Estimated by a model fitted to DFT

surrogate HSE06 run on β-Ga2O3, Li on the Ga site next to a Mn interstitial finished: binding energy (positive if they attract) (Li_Ga(0) + Mn_i(+2) → Li_Ga–Mn_i(+2)) = 2.95 eV
ML-estimated HSE06 run on HfO2 (space group Pca21), Lu replacing a Hf atom paired with a vacancy on the Hf site finished: charge-neutral pair binding energy = 0.83 eV